{"compound": "Mg3B10MoRh2W2", "space_group": "C2", "method": "ML-r²SCAN", "ε_2 at 1.5 eV excluding the intraband (Drude) term": 23.2}
{"compound": "Ra2CeGeO6", "space_group": "Fm-3m, cubic", "method": "ML-r2SCAN shifted to the HSE06 gap", "estimated absorption threshold measured from the band-gap energy [eV]": 0.135}